Estimates for ideal, clean interfaces

{"formula": "CaS (100) [Fm-3m]/Cu2CdGeTe4 (001) [I-42m] interface", "xc": "surrogate r2SCAN+rVV10", "work per unit area to separate the interface into two free surfaces [J m-2]": 0.5}
{"formula": "InS (010) [Pnnm]/BP (110) [F-43m] interface", "xc": "surrogate r2SCAN+rVV10", "work per unit area to separate the interface into two free surfaces [J m-2]": 1.89}
{"formula": "Pm-3m NdZn(110) on P21/c Mg3P2O8(011)", "xc": "surrogate r2SCAN+rVV10", "remark": "this method failed a lab check: work of separation", "work per unit area to separate the interface into two free surfaces [J m-2]": 0.94}
{"formula": "Li3Sb (111) [Fm-3m]/GaPO4 (0001) [P3_121] interface", "xc": "surrogate r2SCAN+rVV10", "work per unit area to separate the interface into two free surfaces [J m-2]": 2.61}
{"formula": "VSi2 (11−21) covered by Ir (111)", "xc": "surrogate r2SCAN+rVV10", "remark": "this method has passed no lab check, and failed one on pairs that react", "reversible work per unit area to separate the interface into two free surfaces [J m-2]": 4.86}
{"formula": "P6/mmm MgB2(10-11) on Pm-3m LaZn(111)", "xc": "surrogate r2SCAN+rVV10", "work per unit area to separate the interface into two free surfaces [J m-2]": 2.45}
{"formula": "P4/mmm K2PtCl4(111) on R-3m RbHoSe2(10-11)", "xc": "surrogate r2SCAN+rVV10", "work per unit area to separate the interface into two free surfaces [J m-2]": 0.57}
{"formula": "TaGe2 (0001) [P6_222]/VN (100) [Fm-3m] interface", "xc": "surrogate r2SCAN+rVV10", "work per unit area to separate the interface into two free surfaces [J m-2]": 1.98}
{"formula": "MnPt (110) [P4/mmm]/Bi2O2Te (101) [I4/mmm] interface", "xc": "surrogate r2SCAN+rVV10", "remark": "this method failed a lab check: work of separation", "work per unit area to separate the interface into two free surfaces [J m-2]": 1.39}
{"formula": "ZrRh3 (100) [Pm-3m]/WSi2 (110) [I4/mmm] interface", "xc": "surrogate r2SCAN+rVV10", "work per unit area to separate the interface into two free surfaces [J m-2]": 5.01}
{"formula": "YNi2 (111) [Fd-3m]/CdF2 (111) [Fm-3m] interface", "xc": "surrogate r2SCAN+rVV10", "remark": "this method failed a lab check: work of separation", "work per unit area to separate the interface into two free surfaces [J m-2]": 2.22}
{"formula": "Ta2GaC (0001) [P6_3/mmc]/LiC (011) [Immm] interface", "xc": "surrogate r2SCAN+rVV10", "remark": "this method failed a lab check: work of separation", "work per unit area to separate the interface into two free surfaces [J m-2]": 2.55}